# Surrogate-model predictions

| Formula | Theory | Remark | Electron barrier [eV] |
|---|---|---|---|
| cubic SrPd2(111) contact on hexagonal AlN(11-20) | ML-r²SCAN+rVV10 with HSE06 band edges | this method failed a lab check | 2.7 |
| P-3m1 Sc2C(01-11) on C2/c LuNbO4(22-1), fit 3 | ML-r²SCAN+rVV10 with HSE06 band edges | this method failed a lab check | 0.7 |
| P-3m1 Ti2O(01-11) on Aea2 Si2CN4(100) | ML-r²SCAN+rVV10 with HSE06 band edges | this method failed a lab check | 2.8 |
| body-centered tetragonal In(101) contact on orthorhombic BeSiN2(100) | ML-r²SCAN+rVV10 with HSE06 band edges | this method failed a lab check | 3.5 |
| cubic NiAl(110) contact on cubic SiGe(110) | ML-r²SCAN+rVV10 with HSE06 band edges | this method failed a lab check | 0.6 |
| orthorhombic MoP2(010) contact on hexagonal K3P(0001) | ML-r²SCAN+rVV10 with HSE06 band edges | this method failed a lab check | 0.5 |
| D022 NbGa3(101) contact on tetragonal SrHBr(001) | ML-r²SCAN+rVV10 with HSE06 band edges | this method failed a lab check | 1.8 |
| hexagonal Cr2AlC(0001) contact on tetragonal ThOS(001) | ML-r²SCAN+rVV10 with HSE06 band edges | this method failed a lab check | -0.2 |